Machine-learning estimates, not calculations

According to ML-estimated r2SCAN+rVV10, Ti2AlN(0001) on NiSi3P4(100) (remark: this method failed a lab check: work of separation) has a work of separation of 3.57 J m-2. According to ML-estimated r2SCAN+rVV10, SrV2O6(100) on CdZnTe2(100) [zincblende (110)] has a work of separation of 0.22 J m-2. At the ML-estimated r2SCAN+rVV10 level, CdAs2O6(10-12) on K2PtCl4(001) shows a work of separation of 0.49 J m-2. According to ML-estimated r2SCAN+rVV10, Zr5Si3(0001) on TlBiS2(0001) (remark: this method failed a lab check: work of separation) has a work of separation of 1.49 J m-2. According to ML-estimated r2SCAN+rVV10, Im-3m Li(110) on P21/c NdS2(100) (remark: this method failed a lab check: work of separation) has a work of separation of 1.3 J m-2. At the ML-estimated r2SCAN+rVV10 level, Ni3Sn4(100) on LiBr(110) (remark: this method failed a lab check: work of separation) shows a work of separation of 0.98 J m-2. According to ML-estimated r2SCAN+rVV10, P-62m TaN(11-20) on Cmce Ba2PdF6(100) (remark: this method failed a lab check: work of separation) has a work of separation of 1.05 J m-2. At the ML-estimated r2SCAN+rVV10 level, BaAg5(0001) on Ti3InN(111) shows a work of separation of 2.52 J m-2. At the ML-estimated r2SCAN+rVV10 level, Cmcm Pd3S(111) on R-3m Ti5Al2C3(0001) shows a work of separation of 4.41 J m-2. According to ML-estimated r2SCAN+rVV10, Ir(111) on AlF3(0001) (remark: this method failed a lab check: work of separation) has a work of separation of 0.47 J m-2. According to ML-estimated r2SCAN+rVV10, Zr(0001) on Sr(10-10) has a work of separation of 1.8 J m-2. According to ML-estimated r2SCAN+rVV10, Li(110)/orthorhombic perovskite-structured NaTaO3(010) (remark: this method failed a lab check: a work of adhesion's change between two substrates) has a work of separation of 1 J m-2. At the ML-estimated r2SCAN+rVV10 level, P4/mmm FePt(101) on Pm-3m TbZn(100) shows a work of separation of 3.81 J m-2. At the ML-estimated r2SCAN+rVV10 level, cubic NbN(100) on Sm2O2Se(01-11) (remark: this method failed a lab check: work of separation) shows a work of separation of 1.46 J m-2. At the ML-estimated r2SCAN+rVV10 level, cubic GeTe(110) on CsPbF3(110) shows a work of separation of 0.35 J m-2. According to ML-estimated r2SCAN+rVV10, P6/mmm SrPd5(10-10) on Pnma Fe3C(010) has a work of separation of 4.33 J m-2. At the ML-estimated r2SCAN+rVV10 level, TaN(10-10) (P-62m) on SrO2(001) (remark: this method failed a lab check: work of separation) shows a work of separation of 4.69 J m-2. According to ML-estimated r2SCAN+rVV10, ScGe(111) on Y3Ge5(010) has a work of separation of 1.57 J m-2. According to ML-estimated r2SCAN+rVV10, V(110) on O-ended PdCoO2(0001) (delafossite structure) (remark: this method has passed no lab check, and failed one on pairs that react) has a work of separation of 6.38 J m-2. At the ML-estimated r2SCAN+rVV10 level, SrWO4(001) on Ba4As2O(001) shows a work of separation of 0.69 J m-2. According to ML-estimated r2SCAN+rVV10, Pm-3m ThRh3(111) on Pnnm PtGe2(010) has a work of separation of 3.08 J m-2. According to ML-estimated r2SCAN+rVV10, LaRh(001) on Ru5Si3(110) has a work of separation of 3.36 J m-2. At the ML-estimated r2SCAN+rVV10 level, Os(0001) on Co2Si(100) shows a work of separation of 5.08 J m-2. At the ML-estimated r2SCAN+rVV10 level, CoAl(110)/MnP-structured NiGe(111) (remark: this method has passed no lab check, and failed one on pairs that react) shows a work of separation of 3.02 J m-2. According to ML-estimated r2SCAN+rVV10, α-W(111) on CoSn2(110) has a work of separation of 3.9 J m-2. According to ML-estimated r2SCAN+rVV10, P-3m1 Sb2Te(0001) on R-3m Bi4Te3(10-14) (remark: this method failed a lab check: work of separation) has a work of separation of 0.4 J m-2. At the ML-estimated r2SCAN+rVV10 level, Ti2AlN(0001) on NaO(0001) (remark: this method failed a lab check: work of separation) shows a work of separation of 2.95 J m-2. At the ML-estimated r2SCAN+rVV10 level, I4/mcm Cr5B3(001) on Pnma Ba3GeO(010) (remark: this method failed a lab check: work of separation) shows a work of separation of 1.58 J m-2. According to ML-estimated r2SCAN+rVV10, TaN(10-10) (P-62m) on MgB2(10-11) has a work of separation of 3.11 J m-2. According to ML-estimated r2SCAN+rVV10, Al5C3N(0001) on Ge(111) has a work of separation of 0.93 J m-2. At the ML-estimated r2SCAN+rVV10 level, Al(001)/B-ended aluminium diboride-structured ScB2(0001) (remark: this method has passed no lab check, and failed one on pairs that react) shows a work of separation of 3.94 J m-2. According to ML-estimated r2SCAN+rVV10, Zr(0001)/Hf-ended orthorhombic perovskite-structured SrHfO3(010) (remark: this method failed a lab check: a work of adhesion's change between two substrates) has a work of separation of 2 J m-2.